The tabulated ML-estimated work function of K3Se11 is 3.8 eV.